Estimated by a model fitted to DFT

When N on O's site next to P on Hf's site in HfO2 in Pca21 is calculated with surrogate DFT-HSE06 (remark: shallow levels aren't counted), the transition level above valence band (+4/+2) is 1.82 eV.